tetragonal Sn₂ZnMgBa (No. 119)
functional: ML-r2SCAN
average interband contribution to Im(ε) in the 800–2500 nm range: 17.8

La10Sn5Ge20Pt9Rh6 (P4mm)
functional: ML-r2SCAN
average interband contribution to Im(ε) in the 800–2500 nm range: 30.0

cubic ZnBa₂Cl (No. 225)
functional: ML-r2SCAN
average interband contribution to Im(ε) in the 800–2500 nm range: 18.6

tetragonal Ca₈As₅Se (No. 82)
functional: ML-r2SCAN+rVV10
average interband contribution to Im(ε) in the 800–2500 nm range: 5.6

triclinic Ir₂CoLu₂SeS₁₀ (No. 2)
functional: ML-r2SCAN+rVV10
average interband contribution to Im(ε) in the 800–2500 nm range: 4.9

monoclinic Sn₂GaAu₆ (No. 12)
functional: ML-r2SCAN
average interband contribution to Im(ε) in the 800–2500 nm range: 57.3

Ni5SZn6 (Cmmm)
functional: ML-r2SCAN
average interband contribution to Im(ε) in the 800–2500 nm range: 33.0

trigonal ZrAu₄Sr₅ (No. 162)
functional: ML-r2SCAN
average interband contribution to Im(ε) in the 800–2500 nm range: 31.6

cubic AlAu₃Hf (No. 221)
functional: ML-r2SCAN
average interband contribution to Im(ε) in the 800–2500 nm range: 43.4

monoclinic Al₃Ru₂La₂ (No. 12)
functional: ML-r2SCAN
average interband contribution to Im(ε) in the 800–2500 nm range: 37.4

hexagonal Ga₃Mn₂Hf₃ (No. 189)
functional: ML-r2SCAN
average interband contribution to Im(ε) in the 800–2500 nm range: 39.1

rhombohedral Co₃Fe₂₆Si₆C₆ (No. 146)
functional: ML-r2SCAN
average interband contribution to Im(ε) in the 800–2500 nm range: 41.4

tetragonal AlAu₄Ca₂P₃ (No. 115)
functional: ML-r2SCAN
average interband contribution to Im(ε) in the 800–2500 nm range: 18.6

tetragonal HfZrP (No. 139)
functional: ML-r2SCAN
average interband contribution to Im(ε) in the 800–2500 nm range: 30.0

tetragonal W₂LaSi₂N (No. 139)
functional: ML-r2SCAN
average interband contribution to Im(ε) in the 800–2500 nm range: 23.7

rhombohedral Sn₄Au₂AgCa (No. 166)
functional: ML-r2SCAN
average interband contribution to Im(ε) in the 800–2500 nm range: 46.5

tetragonal Sn₄SrSb₂ (No. 136)
functional: ML-r2SCAN
average interband contribution to Im(ε) in the 800–2500 nm range: 53.1

LaCoHf2N4 (C2/m)
functional: ML-r2SCAN
average interband contribution to Im(ε) in the 800–2500 nm range: 8.4

Ba3InAg3Pb3 (C2/m)
functional: ML-r2SCAN
average interband contribution to Im(ε) in the 800–2500 nm range: 26.5

rhombohedral Rh₃Ni₆Sc₄S₁₅ (No. 166)
functional: ML-r2SCAN
average interband contribution to Im(ε) in the 800–2500 nm range: 15.1

LiCu2AlTe4 (I-42m)
functional: ML-r2SCAN+rVV10
average interband contribution to Im(ε) in the 800–2500 nm range: 11.0

cubic Ir₅Mg₂Sr₂ (No. 225)
functional: ML-r2SCAN
average interband contribution to Im(ε) in the 800–2500 nm range: 46.7

tetragonal Pt₂Ca₂Sr (No. 127)
functional: ML-r2SCAN
average interband contribution to Im(ε) in the 800–2500 nm range: 28.6

tetragonal Fe₅MnZr₄ (No. 123)
functional: ML-r2SCAN
average interband contribution to Im(ε) in the 800–2500 nm range: 38.0

Ca4Mg3Ag (P4/mmm)
functional: ML-r2SCAN
average interband contribution to Im(ε) in the 800–2500 nm range: 9.5

hexagonal TaTiB₄ (No. 191)
functional: ML-r2SCAN
average interband contribution to Im(ε) in the 800–2500 nm range: 25.2

orthorhombic Rh₅Co₇Al₁₀Mn₂ (No. 54)
functional: ML-r2SCAN
average interband contribution to Im(ε) in the 800–2500 nm range: 30.9

tetragonal Pd₄Fe₈Zn₉Hf₃ (No. 99)
functional: ML-r2SCAN
average interband contribution to Im(ε) in the 800–2500 nm range: 45.4

hexagonal AuZn₃Al₄Sm₃Ca₂ (No. 187)
functional: ML-r2SCAN
average interband contribution to Im(ε) in the 800–2500 nm range: 37.2

monoclinic Co₆GaVMn₁₀ (No. 6)
functional: ML-r2SCAN
average interband contribution to Im(ε) in the 800–2500 nm range: 35.1

hexagonal CuIrRhMg₃Y₃ (No. 174)
functional: ML-r2SCAN
average interband contribution to Im(ε) in the 800–2500 nm range: 45.4

Sc3AsN2 (Pnma)
functional: ML-r2SCAN
average interband contribution to Im(ε) in the 800–2500 nm range: 6.4